Every entry in this file is a machine-learned estimate of what the listed functional would return, not a calculated or measured result. Some random noise has been added.

Within ML-predicted HSE, the pairing energy (neutral defects, positive means attraction) for a zinc–lithium defect pair (Znᵢ–Li_Zn) in zinc-blende ZnS (F4̄3m, No. 216) comes to 3.93 eV.
For a missing titanium atom neighboring vanadium incorporated on the titanium sublattice in rutile (titania), we find the ML-predicted HSE binding energy Eb for neutral defects (energy cost of separating the pair) to be 3.10 eV.
The binding energy (positive if they attract) (between neutral defects) for an interstitial sodium atom complexed with an interstitial palladium atom in antiferrodistortive strontium titanate, according to ML-predicted HSE, is 1.2 eV.
In the case of the vanadium adatom adjacent to Ge on the Te sublattice in MoTe₂ monolayer, the pair dissociation energy (energy needed to split the neutral pair into isolated neutral defects) from ML-predicted HSE is 1.00 eV.
According to ML-predicted HSE, the pairwise binding energy for a pair of adjacent defects in MoS₂ monolayer comprising Re on the Mo sublattice and an adsorbed Sc atom (remark: all defects neutral) equals 1.6 eV.
The ML-predicted HSE value of the binding energy (positive if they attract) (between neutral defects) for Mn$_{i}$–Ag$_{Si}$ in disilicon dinitride oxide (Cmc2$_{1}$) is about 6.4 eV.
